According to ML-r2SCAN, the (111) facet of MnPd7 [No. 225] has a r2SCAN-calculated adsorption energy E_ads for CO of -2.00 eV.

At the ML-r2SCAN level, Na8Gd12PtO21 [P21] shows a low-frequency dielectric constant of 18.0.

At the ML-r²SCAN+rVV10 level, a Bi(01-12) contact to single-layer BiOBr shows an unrelaxed work of separation W_sep of 0.25 J/m^2.

According to ML-r²SCAN with HSE06 band edges, Zr5Ge3 on InGaP2(110) (remark: this method failed a lab check) has a ΦBn of 0.76 eV.

At the ML-r²SCAN+rVV10 level, the trigonal SrMg2Bi2(0001)/antiperovskite Ti3AlN(100) interface (remark: this method failed a lab check) shows a W_sep of 1.63 J/m^2.

At the ML-r²SCAN with HSE06 band edges level, Se vacancy in RbSc(SeO4)2 [P-3] (remark: further charges may be stable) shows an acceptor level (0/-) above Ev of 3.56 eV.

According to ML-r²SCAN with hybrid band edges, Ta0.7Si0.3O2.35 on a GaAs substrate (remark: a learned potential made the glass; this method failed a lab check) has a conduction-band offset ΔEc (Ta0.7Si0.3O2.35 minus GaAs) of 1.33 eV.

At the ML-r²SCAN+rVV10 level, Zn2Ca2P6O18·8H2O [No. 2] shows an incompressibility of 48.0 GPa.